Estimates for ideal, clean interfaces

We ran ML-r2SCAN+rVV10 on cubic Ba₂MgWO₆ (100)/orthorhombic SrBi₂Ta₂O₉ (100) and found that its ideal work of separation (W_sep) is 1.62 J m-2.